melt-quenched amorphous Zr0.54Hf0.32Al0.14O1.5N0.29 was studied in ML-r2SCAN+rVV10 (remark: a learned potential made the glass), where its Young's modulus E equals 149 GPa. AlP0.0625Sb0.9375/Al0.6875Ga0.3125As0.3125Sb0.6875 on AlAs0.25Sb0.75(001) was studied in ML-HSE06 + SOC (remark: this method failed a lab check), where its conduction band offset Ec(Al0.6875Ga0.3125As0.3125Sb0.6875) − Ec(AlP0.0625Sb0.9375) equals 0.00 eV. Within ML-r²SCAN, the (001) HfZr2Pd surface (P4/nmm) is found to have a *COOH adsorption energy ΔE from r2SCAN of -2.51 eV. Ti4Cr2Mn3 (P-3m1) was studied in ML-r²SCAN, where its formation energy equals -0.03 eV/atom. TmCoFe5P6 (Cmm2) was studied in ML-r²SCAN, where its B0 equals 151 GPa. Within ML-r2SCAN with HSE06 band edges, a vacancy on the Al sublattice (VAl) in aluminium nitride (AlN) (P6_3mc) (remark: further charges may be stable) is found to have an acceptor level (0/1−) above Ev of 1.80 eV. melt-quenched amorphous As36Sb34Te30 (at.%) was studied in ML-r2SCAN+rVV10 (remark: a learned potential made the glass), where its mass per unit volume equals 5.71 g/cm^3. Within ML-HSE06, cobalt(II) hexafluoroantimonate (CoSb2F12) (P-1) is found to have a predicted band gap of 4.46 eV. Within ML-r2SCAN+rVV10 with HSE06 band edges, CaO(100) covered by MgTiO3(01-12) is found to have a valence band offset Ev(MgTiO3) − Ev(CaO) of -0.63 eV. Within ML-r²SCAN, NaGa5S8 (F-43m) is found to have an effective mass of holes of 1.45 m_e. GaSb/In0.6875Al0.3125As on InAs(110) was studied in ML-HSE06 + SOC (remark: this method failed a lab check), where its valence band offset Ev(GaSb) − Ev(In0.6875Al0.3125As) equals 0.73 eV. HfRuZn (Pnma) was studied in ML-r²SCAN, where its predicted band gap equals 0.00 eV. Within ML-r2SCAN+rVV10 with HSE06 band edges, a TiRu(111) contact to rhombohedral Al2O3(01-12), coincidence cell 2 (remark: this method failed a lab check) is found to have a Schottky barrier height for electrons of 3.62 eV. Within ML-r2SCAN+rVV10 with HSE06 band edges, a LiZn(110) contact to rhombohedral InSe(0001) (remark: this method failed a lab check) is found to have a Schottky barrier height for electrons of -0.15 eV. Within ML-r2SCAN on a learned potential's paths, O diffusion via vacancies in gallium iron oxide (FeGaO3) (P6_3/mmc) (ion charge: -2, path: the easiest) is found to have a migration barrier of 1.24 eV. Within ML-r2SCAN+rVV10, AgTeI (2L) (remark: this method failed a lab check) is found to have a work of separation of 0.276 J/m2. NiBi2Se4 (P-3m1) (at T = 300 K) was studied in ML-r2SCAN+rVV10, where its κL (isotopically pure) equals 2.33 W/m-K. single-layer ZrS2/Au(100) was studied in ML-r2SCAN+rVV10, where its unrelaxed W_sep equals 0.73 J/m2. Within ML-r²SCAN, amorphous Si80Y8Al7Ti5 oxynitride with 5% N (remark: a learned potential made the glass) is found to have a formation energy E_f of -2.89 eV/atom. H at an interstitial site (H_i) in YBi3O6 (Pa-3) was studied in ML-r2SCAN with HSE06 band edges (remark: further charges may be stable), where its donor level (1+/0) above Ev equals 2.87 eV. Within ML-r²SCAN, the (210) CaPd3 surface (Pm-3m) is found to have an E_surf of 1.19 J/m2. ZrNi3 on 4H-SiC(0001) was studied in ML-r²SCAN, where its energy per unit interface area equals 1.33 J/m2. Within ML-r2SCAN with HSE06 band edges, a P substitutional on Se (PSe) in Th2Se5 (Pbcn) (remark: further charges may be stable) is found to have an acceptor level (0/1−) above Ev of 0.00 eV. Within ML-r2SCAN+rVV10, melt-quenched amorphous SiO2–CaO–Al2O3–Li2O (77.7 mol% SiO2, 16 mol% CaO, 3.7 mol% Al2O3, 2.7 mol% Li2O) (remark: a learned potential made the glass) is found to have a mass per unit volume of 2.43 g/cm^3.